Machine-learning estimates for materials that may not exist.

According to ML-r²SCAN+rVV10, bilayer CrOCl (remark: this method failed a lab check) has a work of separation of 0.24 J/m².